C3H8MgNO7P [P21] / ML-r2SCAN+rVV10 / average volume per atom 8.8 Å³ per atom
Ca2ZnWO6 [P21/c] / ML-r2SCAN+U / phonon free energy at 100 K 60 meV per atom